If I recall correctly, Sc2Ge2Mg (space group P4/mbm) has an ML-estimated lattice constant c of 0.537 nm.

If I recall correctly, Bi3NaSe7Sn (space group P6_3, no. 173) has an ML-estimated lattice constant c of 1.479 nm.

If I recall correctly, Mo0.35Nb0.65Te2 (space group R3m) has an ML-estimated lattice constant c of 1.569 nm.